crystal	space group	functional	result
Co3In3P4	I4/mmm	ML-r²SCAN+rVV10	formation energy -0.2 eV/atom
Zn3Al2Sc3BO12	R3m, no. 160	ML-DFT-r2SCAN	orientation-averaged linear expansion coefficient α(300 K) 5 ×10⁻⁶ K⁻¹